P-4m2 InGaP2(001) [zincblende (100)] on Ima2 Sr2In2O5(100), fit 2 was studied in ML-r2SCAN+rVV10 (remark: this method failed a lab check), where its work of separation per unit area equals 2.37 J/m².
Within ML-r2SCAN+rVV10, cubic TaIr3(100) on top of cubic TiC(100) (remark: this method failed a lab check) is found to have a work of separation per unit area of 4.15 J/m².
P42/mnm SnO2(101) on Pnma Ca2Sn(100) was studied in ML-r2SCAN+rVV10 (remark: this method failed a lab check), where its work of separation per unit area equals 2.32 J/m².
Within ML-r2SCAN+rVV10, orthorhombic LaFeO3(100) on top of tetragonal SrWO4(001) (remark: this method failed a lab check) is found to have a work of separation per unit area of 1.30 J/m².
Within ML-r2SCAN+rVV10, Fmmm Cs2P3(111) on Cmcm Ta3N5(001), fit 3 (remark: this method failed a lab check) is found to have a work of separation per unit area of 0.66 J/m².
Within ML-r2SCAN+rVV10, Fm-3m Li2Te(110) on Cmc21 Bi2GeO5(100) (remark: this method failed a lab check) is found to have a work of separation per unit area of 1.05 J/m².
hexagonal MoSe2(0001) on top of cubic HfO2(111) was studied in ML-r2SCAN+rVV10 (remark: this method failed a lab check), where its work of separation per unit area equals 0.40 J/m².
Within ML-r2SCAN+rVV10, orthorhombic As2SO6(001) on top of cubic InSb(110) (remark: this method failed a lab check) is found to have a work of separation per unit area of 0.17 J/m².